compound, space group, theory, result
Mn3Ni4, "Cm, #8", ML-r²SCAN, ħω_p 3.19 eV
HfTa3O8, "Pmmm, #47", "ML-r2SCAN, from the Fermi surface", average plasma frequency 3.77 eV
La9Ti4MnRh26Au6, I-4, ML-r²SCAN, ħω_p 2.29 eV
Ti4Cr8Ir9Pd27, Amm2, ML-r²SCAN, ħω_p 2.56 eV